Output of a DFT surrogate:

- strontium scandium gallium sulfide SrScGaS4 in P2_1/m, monoclinic: ML-r2SCAN+rVV10 energy separation between the two highest valence bands 0.429 eV
- titanium nickel arsenide Ti3Ni4As4 in I-42m, tetragonal: ML-r2SCAN meta-GGA energy separation between the two highest valence bands 0.004 eV
- strontium osmium nitride Sr2OsN4 in P2_1/m, monoclinic: ML-r2SCAN meta-GGA energy separation between the two highest valence bands 0.010 eV
- C30H44As2PtS2 in P-1: ML-r2SCAN+rVV10 energy separation between the two highest valence bands 0.220 eV
- Zn2SO7Te in P2_1, monoclinic: ML-r2SCAN meta-GGA energy separation between the two highest valence bands 0.004 eV
- Tl2MgSiS4 in P63mc: ML-r2SCAN+rVV10 energy separation between the two highest valence bands 0.335 eV
- titanium tin sulfide TiSnS4 in C2/m, monoclinic: ML-r2SCAN+rVV10 energy separation between the two highest valence bands 0.090 eV
- C7H13O8N in P1: ML-r2SCAN+rVV10 energy separation between the two highest valence bands 0.069 eV
- francium peroxide (Fr2O2) in Pbam, orthorhombic: ML-r2SCAN+rVV10 energy separation between the two highest valence bands 0.007 eV
- Cs3P6N11 in P4132: ML-r2SCAN meta-GGA energy separation between the two highest valence bands 0.009 eV
- C10H15Br2Cl3O in P21: ML-r2SCAN+rVV10 energy separation between the two highest valence bands 0.000 eV
- cesium rubidium cadmium bromide CsRbCdBr4 in P2_1/m, monoclinic: ML-r2SCAN+rVV10 energy separation between the two highest valence bands 0.005 eV
- Bi3Mg4B3SeO12 in I-4m2, tetragonal: ML-r2SCAN meta-GGA energy separation between the two highest valence bands 0.016 eV
- strontium orthosilicate (Sr2SiO4) in Pnma, orthorhombic: ML-r2SCAN meta-GGA energy separation between the two highest valence bands 0.002 eV
- Rb2LiCrCoH9 in P1: ML-r2SCAN meta-GGA energy separation between the two highest valence bands 0.049 eV
- GePbO4 in I4_1/a, tetragonal: ML-r2SCAN meta-GGA energy separation between the two highest valence bands 0.001 eV
- P5H9N5S in P2_1/c, monoclinic: ML-r2SCAN+rVV10 energy separation between the two highest valence bands 0.000 eV
- Zn4Sr4HN5 in P4_1, tetragonal: ML-r2SCAN meta-GGA energy separation between the two highest valence bands 0.001 eV
- yttrium(III) bromide (YBr3) in R-3, rhombohedral: ML-r2SCAN+rVV10 energy separation between the two highest valence bands 0.058 eV
- SnTiCa2Ge2O10 in P-1, triclinic: ML-r2SCAN meta-GGA energy separation between the two highest valence bands 0.042 eV
- indium ruthenium hydride In2RuH6 in Fm-3m, cubic: ML-r2SCAN meta-GGA energy separation between the two highest valence bands 0.092 eV
- barium cobalt hydride Ba3Co2H12 in P-3m1, trigonal: ML-r2SCAN meta-GGA energy separation between the two highest valence bands 0.000 eV
- sodium hafnium magnesium selenide Na2HfMgSe4 in Cmme, orthorhombic: ML-r2SCAN meta-GGA energy separation between the two highest valence bands 0.024 eV
- RbCsGeOSeS in C2/m, monoclinic: ML-r2SCAN+rVV10 energy separation between the two highest valence bands 0.012 eV